Machine-learning estimates for real and hypothetical materials (not first-principles results)

Compound, Space group, Case, Method, Result
ZnAu5, P-62m, (0001) facet, an ML model of the study of adsorption in HSE06 (starting from r²SCAN's structures), HSE06 adsorption energy of CO -0.22 eV
Zr2Fe2Si3B6, P-43m, (1 0 0) facet, ML-RPBE, DFT-RPBE adsorption energy E_ads of C 2.16 eV
CaGe, Cmcm, (010) surface, ML-DFT (r2SCAN), nitrogen adsorption energy calculated with the r²SCAN functional -0.03 eV
ordered Ga0.25Al0.75, P6_3/mmc, (10-10) facet, an ML model of the study of adsorption in HSE06 (starting from r²SCAN+rVV10's structures), HSE06 adsorption energy of CO -0.33 eV